Q: What does ML-r2SCAN give for MnNdSi [P4/nmm, #129]?
A: The modulus of rigidity (G) is 52 GPa.

Task: estimate the ML-r2SCAN result for YZr5Ag2 [P21/m].
Answer: modulus of rigidity (G) 32 GPa

Q: What does ML-r²SCAN+U+rVV10 give for ScTi14Ge16TaO48 [R3, #146]?
A: The modulus of rigidity (G) is 28 GPa.

Task: estimate the ML-r²SCAN+rVV10 result for InBa2GeP [P21/m, #11].
Answer: modulus of rigidity (G) 16 GPa

Q: What does ML-r²SCAN+U give for Sn5O12 [P213, #198]?
A: The modulus of rigidity (G) is 52 GPa.

Task: estimate the ML-r2SCAN result for Hf8C3N5 [Cmmm, #65].
Answer: modulus of rigidity (G) 195 GPa

Task: estimate the ML-r2SCAN result for TaAuS3 [Pnma, #62].
Answer: modulus of rigidity (G) 18 GPa

Task: estimate the ML-r2SCAN result for CoNiGe6Pd [P-3m1, #164].
Answer: modulus of rigidity (G) 33 GPa